Calculated results with some random noise added

Formula	System	Method	Fixed-charge binding energy (q = -1) [eV]
polar orthorhombic HfO2	nearest-neighbor pair of a Sr_Hf substitution and lanthanum at a hafnium site	approximate HSE06	-0.24